Y5BeAgSO8 [P3m1] was studied in ML-DFT-r2SCAN, where its highest polar longitudinal optical phonon frequency equals 839 cm^-1. Within ML-r2SCAN+rVV10 and r2SCAN, MgIn2Te3Se [P1] is found to have a highest polar longitudinal optical phonon frequency of 286 cm^-1. KVSe2 [P-1] was studied in ML-r2SCAN and HSE06, where its highest polar longitudinal optical phonon frequency equals 317 cm^-1. ZnInAsS [R3m] was studied in ML-DFT-r2SCAN, where its highest polar longitudinal optical phonon frequency equals 312 cm^-1. Ag3BS3 [C2/c] was studied in ML-r2SCAN+rVV10 and r2SCAN, where its highest polar longitudinal optical phonon frequency equals 808 cm^-1. Within ML-DFT-r2SCAN, HfTeO4 [I41/a] is found to have a highest polar longitudinal optical phonon frequency of 726 cm^-1. Within ML-r2SCAN+rVV10 and r2SCAN, Ba5Ra5MgCdSe12 [R3m] is found to have a highest polar longitudinal optical phonon frequency of 211 cm^-1. Within ML-r2SCAN+U and HSE06, NiZrSnO6 [P321] is found to have a highest polar longitudinal optical phonon frequency of 758 cm^-1. Within ML-DFT-r2SCAN, SrVO3Cl [Pnma] is found to have a highest polar longitudinal optical phonon frequency of 1033 cm^-1. Within ML-PBEsol+U, La2MgSiO6 [R-3] is found to have a highest polar longitudinal optical phonon frequency of 752 cm^-1. Within ML-r2SCAN and r2SCAN+rVV10, Pb2As2Se5 [P-3m1] is found to have a highest polar longitudinal optical phonon frequency of 209 cm^-1. CsScS2 [R-3m] was studied in ML-DFT-r2SCAN, where its highest polar longitudinal optical phonon frequency equals 343 cm^-1. BaSr2Ga3Si3N9 [P21] was studied in ML-DFT-r2SCAN, where its highest polar longitudinal optical phonon frequency equals 981 cm^-1. BiCoCl6 [P-1] was studied in ML-r2SCAN+U and HSE06, where its highest polar longitudinal optical phonon frequency equals 341 cm^-1. Ag6VNbS8 [I-4] was studied in ML-r2SCAN+rVV10 and r2SCAN, where its highest polar longitudinal optical phonon frequency equals 429 cm^-1. TeS2 [I41/acd] was studied in ML-r2SCAN and r2SCAN+rVV10, where its highest polar longitudinal optical phonon frequency equals 396 cm^-1. Be3TeS2 [P-3m1] was studied in ML-r2SCAN+rVV10 and r2SCAN, where its highest polar longitudinal optical phonon frequency equals 631 cm^-1. ScSnF3 [Cm] was studied in ML-r2SCAN and r2SCAN+rVV10, where its highest polar longitudinal optical phonon frequency equals 537 cm^-1. BaSrZnWO6 [Cm] was studied in ML-DFT-r2SCAN, where its highest polar longitudinal optical phonon frequency equals 789 cm^-1. LuMnO2 [P63/mmc] was studied in ML-DFT-r2SCAN, where its highest polar longitudinal optical phonon frequency equals 642 cm^-1. Within ML-DFT-r2SCAN, Hf2Ni2AlBi [I-42d] is found to have a highest polar longitudinal optical phonon frequency of 302 cm^-1. SrLaTlTe2Se [P-3] was studied in ML-r2SCAN and r2SCAN+rVV10, where its highest polar longitudinal optical phonon frequency equals 178 cm^-1. Within ML-DFT-r2SCAN, MgSn2Ge3S6O24 [P-1] is found to have a highest polar longitudinal optical phonon frequency of 1280 cm^-1. BSe [R-3m] was studied in ML-r2SCAN and r2SCAN+rVV10, where its highest polar longitudinal optical phonon frequency equals 809 cm^-1. Within ML-DFT-r2SCAN, KLi2BP2O8 [P-1] is found to have a highest polar longitudinal optical phonon frequency of 1289 cm^-1. Ca2YSbO6 [P21/c] was studied in ML-DFT-r2SCAN, where its highest polar longitudinal optical phonon frequency equals 721 cm^-1. MgIn2TiO6 [R3] was studied in ML-DFT-r2SCAN, where its highest polar longitudinal optical phonon frequency equals 712 cm^-1. TlScSiS4 [P21] was studied in ML-r2SCAN and r2SCAN+rVV10, where its highest polar longitudinal optical phonon frequency equals 601 cm^-1. Within ML-r2SCAN+U and PBEsol+U, BaTi4O9 [P2/c] is found to have a highest polar longitudinal optical phonon frequency of 903 cm^-1. Zn2Ti3Ta2O13 [P-1] was studied in ML-DFT-r2SCAN, where its highest polar longitudinal optical phonon frequency equals 887 cm^-1. Within ML-r2SCAN+U and HSE06, Ni2PdRuF10 [Pmn21] is found to have a highest polar longitudinal optical phonon frequency of 647 cm^-1. CuAlGeAs4 [I-4] was studied in ML-r2SCAN and r2SCAN+rVV10, where its highest polar longitudinal optical phonon frequency equals 360 cm^-1.